compound; symmetry; case; theory; remark; result
La6Ac2Se3S; C222_1; -; ML-r²SCAN+rVV10; -; elastic constant (C13) 37 GPa
Nb3N2; Pnma; -; ML-r²SCAN+rVV10; -; net magnetic moment 0.000 μB/atom
Sr4Mn3O10; I4/mmm; -; ML-r²SCAN; -; mean field temperature 273 K
fcc rhodium (110) on orthorhombic InSbS3 (001); -; -; ML-r²SCAN+rVV10 with HSE06 band edges; this method failed a lab check; hole barrier 1.55 eV
Hf2AgAu; Pmma; -; ML-r²SCAN; -; unscreened plasma energy of free electrons 4.05 eV
CaMnPdSi2; I-4m2; -; ML-r²SCAN; -; spin polarisation at Fermi level 4 %
LiSb3O8; P21/c; at 300 K; ML-r²SCAN; -; lattice thermal conductivity (c) 10.1 W/(m K)
LaIrZn; R-3m; -; ML-r²SCAN; -; interband ε2 (1 eV) 35.1
LaAu5O9; P2_1/c; -; ML-r²SCAN; -; elastic constant (C13) 79 GPa
Y2Ge2Al; Immm; (011) surface; ML-r²SCAN; -; tensile surface stress averaged over directions 1.10 N/m
Zr6PdPt; R-3m; -; ML-r²SCAN; -; interband ε2 (1.5 eV) 36.3
Te2In5Zn4; C2/m; -; ML-r²SCAN; -; mean interband ε2 from 800 to 2500 nm 56.7